Surrogate-model predictions

Compound; Symmetry; System; Theory; Remark; Result
β-gallium(III) oxide; -; complex formed by Hf on the Ga site and W on the Ga site; ML-estimated hybrid DFT (HSE06); -; binding energy (positive if they attract) (Hf_Ga(+1) + W_Ga(0) → Hf_Ga–W_Ga(+1)) 0.07 eV
wurtzite GaN; P63mc; In on Ga's site next to a vacancy of N; surrogate hybrid DFT (HSE06); -; binding energy (positive if they attract) (between neutral defects) 0.75 eV
rutile (titanium dioxide); -; complex formed by Be on the Ti site and Cl at an interstitial site; ML-predicted hybrid DFT (HSE06); shallow levels aren't counted; transition level above valence band (-2/-3) 3.06 eV
CaF2; Fm-3m; Ta migration by the interstitial mechanism, fluorite-type, charge +2; ML-predicted DFT (r2SCAN); -; migration barrier 2.32 eV
wurtzite aluminum nitride; -; complex formed by a vacancy on the Al sublattice and Cl at an interstitial site; ML-hybrid DFT (HSE06); shallow levels aren't counted; transition level above valence band (+1/0) 1.38 eV
monoclinic zirconium dioxide; P2_1/c, No. 14; complex formed by Fe on the Zr site and Ge on the Zr site; ML-estimated hybrid DFT (HSE06); -; binding energy (positive if they attract) (Fe_Zr(-2) + Ge_Zr(-2) → Fe_Zr–Ge_Zr(-4)) -0.46 eV
3C-silicon carbide; -; Ni_{i} diffusion, q = +2; estimated DFT (r2SCAN); -; migration barrier 2.84 eV
h-boron nitride; -; complex formed by K on the B site and La on the B site; surrogate hybrid DFT (HSE06); -; binding energy (positive if they attract) (between neutral defects) 2.34 eV